| compound | symmetry | system | theory | remark | result |
|---|---|---|---|---|---|
| CaV2O4(SeO3)2 | P-1 | - | ML-r2SCAN+U | - | average volume per atom 13 Å³/atom |
| Ca-Mg-Al-Pt compound Ca₉Mg₁₄Al₇Pt | Cmcm | - | ML-r2SCAN | - | Poisson's ratio (μ) 0.24 |
| neodymium scandium indium nitride (NdSc₂InN) | P4/mmm | - | ML-r2SCAN | - | T_vis of a 10 nm film 23 % |
| Ca2ZnN2 | I4/mmm | - | ML-r2SCAN and HSE06 | - | frequency of the strongest IR mode 603 cm-1 |
| Ba₃Na₃AsP₂ | P6̄2m | - | ML-r2SCAN+rVV10 | - | formation energy with SOC -1.0 eV/atom |
| K3Rb2CeF9 | P-3m1 | - | ML-r2SCAN with spin–orbit coupling | - | conduction-electron spin splitting 0 meV |
| Sn2(SO3)2(SO4) | Cmc21 | - | ML-DD-r2SCANH with spin-orbit coupling | - | bandgap difference (lowest direct − fundamental, DD-r2SCANH) 0.06 eV |
| Ra₂IClF₂ | P4mm | - | ML-r2SCAN+rVV10 shifted to the HSE06 gap | - | refractive index along the c axis at 589 nm 1.8 |
| SrNdNi2P2 | P-3m1 | - | ML-r2SCAN | - | elastic stiffness C44 54 GPa |
| In0.875Al0.125As/Cd0.125Mg0.875S on InAs0.375P0.625(001) | - | - | ML-HSE06 with spin–orbit coupling | - | estimated bandgap of In₀.₈₇₅Al₀.₁₂₅As 0.6 eV |
| MnTeO | P3m1 | - | ML-r2SCAN+rVV10 | probably metallic, and in good metals electrons carry most of the heat | minimum lattice thermal conductivity 0.55 W/mK |
| AgLiGe₂Cl₆ | Pa3̄ | - | ML-r2SCAN | - | formation energy with SOC -1.1 eV/atom |
| radium erbium selenide (RaEr₂Se₄) | Pnma | - | ML-r2SCAN+rVV10 | - | electron DOS mass mde 0.5 mₑ |
| cesium sodium aluminum fluoride (Cs₂NaAlF₆) | R3̄m | at T = 300 K | ML-r2SCAN | - | cutoff frequency for 90% of the phonon heat transport 120 cm-1 |
| LuTiCIn | P3̄m1 | - | ML-r2SCAN | - | CIELAB lightness L* 74 |
| Mg₇KB₃O₁₀ | Pbcn | - | ML-r2SCAN | - | average volume per atom 11 Å³/atom |